Learned estimates of DFT results for possibly hypothetical materials (not simulated directly):

compound  space group  functional  result
In4Pd3O12  P1, triclinic  ML-r²SCAN shifted to the HSE06 gap  direct absorption edge (α = 10 μm⁻¹) 3.08 eV
CoS(SH)  Pmn21  ML-r2SCAN meta-GGA  maximum longitudinal piezoelectric coefficient e_33* 0.33 C m⁻²